Machine-learning estimates for possibly hypothetical materials:

| Crystal | Symmetry | Method | Remark | Result |
|---|---|---|---|---|
| SrMg<sub>2</sub>As<sub>2</sub>(102) slab | No. 62 | ML-r2SCAN meta-GGA | - | ionisation energy 3.69 eV |
| non-crystalline 60.7In<sub>2</sub>O<sub>3</sub>-26.2Ga<sub>2</sub>O<sub>3</sub>-13.1SiO<sub>2</sub> (mol%) | - | ML-r²SCAN+rVV10 | a learned potential made the glass | formation energy E<sub>f</sub> -1.94 eV/atom |